Rough figures, taken from calculations and perturbed at random

approximate DFT-HSE06 predicts that a Ta$_\text{Hf}$-Y$_\text{Hf}$ pair in ordered Hf$_{0.5}$Zr$_{0.5}$O$_2$ [Pc] (an ordered alloy) has a trap level E$_t$ − E$_v$ (-/0) of 5.05 eV.
approximate DFT-HSE06 gives a vacancy of Mo next to a vacancy of Mo in 2H-MoS2 [P63/mmc] (remark: v_Mo–v_Mo(-1) can rearrange into a lower defect; v_Mo–v_Mo can rearrange into a lower defect; the host may rearrange around v_Mo–v_Mo(-1)) a trap level E$_t$ − E$_v$ (2-/-) of 0.85 eV.
approximate DFT-HSE06 gives Be on Si's site next to Be on Si's site in 4H-SiC [P63mc] (remark: Be_Si–Be_Si(-4) may not be converged; Be_Si–Be_Si can rearrange into a lower defect) a trap level E$_t$ − E$_v$ (4-/3-) of 2.44 eV.
approximate DFT-HSE06 predicts that a Si$_\text{In}$-V$_\text{P}$ pair in cubic InP [F-43m] (remark: at or just beyond a band edge in HSE06) has a trap level E$_t$ − E$_v$ (-/0) of 1.75 eV.
approximate DFT-HSE06 predicts that Sn on Ga's site next to Ti on Ga's site in beta-Ga2O3 [C2/m] has a trap level E$_t$ − E$_v$ (+/2+) of 3.18 eV.
approximate DFT-HSE06 gives a Se$_\text{As}$-Te$_\text{As}$ pair in zincblende GaAs [F-43m] (remark: the host may rearrange around Se_As–Te_As(0); at or just beyond a band edge in HSE06) a trap level E$_t$ − E$_v$ (0/2+) of 1.39 eV.
approximate DFT-HSE06 gives an Al$_\text{Si}$-H$_\text{i}$ pair in Si$_2$N$_2$O [Cmc2$_1$] a trap level E$_t$ − E$_v$ (2-/0) of 4.56 eV.
approximate DFT-HSE06 predicts that a La$_\text{Ca}$-La$_\text{Ca}$ pair in CaF$_2$ [Fm-3m] has a trap level E$_t$ − E$_v$ (+/2+) of 7.93 eV.
approximate DFT-HSE06 predicts that W on Hf's site next to Y on Hf's site in monoclinic HfO2 [P21/c] has a trap level E$_t$ − E$_v$ (0/+) of 3.16 eV.
approximate DFT-HSE06 gives an Al$_\text{Si}$-F$_\text{i}$ pair in α-quartz SiO$_2$ [P3$_2$21] (remark: Al_Si–F_i can rearrange into a lower defect) a trap level E$_t$ − E$_v$ (2-/-) of 3.18 eV.
approximate DFT-HSE06 gives a Ge$_\text{Y}$-Zr$_\text{Y}$ pair in cubic Y$_2$O$_3$ a trap level E$_t$ − E$_v$ (2-/-) of 5.64 eV.
approximate DFT-HSE06 gives a Ti$_\text{Mg}$-H$_\text{i}$ pair in MgO [Fm-3m] a trap level E$_t$ − E$_v$ (-/0) of 5.69 eV.